Estimates from a network trained on simulations for known or invented materials (not calculations):

tetragonal TaO₂(100)/cubic GaSb(110) stack by ML-r²SCAN+rVV10 with HSE06 band edges (remark: this method failed a lab check) -> ΦBn 0.52 eV
a-Hf₂₆.₉Ca₆.₅Al₂.₅O₆₄.₁ by ML-r²SCAN with HSE06's shift (remark: a learned potential made the glass; this method failed a lab check) -> predicted optical band gap Eg from the Tauc plot 5.59 eV
Bi(0001)/zircon-structured YPO₄(100) interface by ML-r²SCAN+rVV10 with HSE06 band edges -> ΦBn 3.52 eV
Sn₃PdAg₂Sc₃ (space group P-62m, no. 189) by ML-r2SCAN -> Drude plasma frequency 2.49 eV